GaZn14Hf6Y28N10 (F-43m, cubic) by ML-r2SCAN meta-GGA (remark: without LO-TO splitting) => highest Γ-point phonon frequency 500 1/cm